Estimates, from a fitted model

Columns: ML-estimated volume per atom [Å³]; ML-estimated compression modulus [gigapascals]; ML-estimated Debye temperature [kelvin]; ML-estimated thermal conductivity κ [W/(m K)]; ML-estimated highest phonon frequency [cm⁻¹]
K₂NiPO₄F 13.96 56 403 2.4 1100
MgCo₀.₉₂Al₀.₁₅₅₂K₀.₀₀₄₈Si₁.₉₂O₆ 10.31 136 681 4.7 1100
NaZnH₅C₂As₂O₆ 11.91 24.8 290 1.2 2600
CaY₂MnO₅ 13.22 133 458 2.5 680
EuIn₃Au₂ 23.3 67 185 20 160
monoclinic H₂SiCO₃SCl₃ (space group P2₁/c, no. 14) 18.33 9.0 209 1.5 3000
Mn₄Nd₂B₅H₇O₁₄ 10.40 82 436 1.9 2600
GaH₅C₂OI₃ 20.1 9.0 141 1.2 3100
C₁₀GeH₁₃N₄ 10.44 9.5 297 2.7 3200
LiCoBe3F9 10.90 51 485 2.8 920
monoclinic Si₄OsSH₉O₃ (space group P2₁, no. 4) 13.00 16.7 282 2.3 2600
F₃H₂IO₂ 12.33 17.8 224 0.8 2000
La6Mn2Cu3Ir3O22 12.45 156 375 2.5 700
NiIrF₆ 12.22 31.8 270 3.3 610
Fe₀.₉Mn₀.₁Se 19.27 35.6 208 2.8 290
Tl₅IO₅ 20.7 26.8 129 0.59 550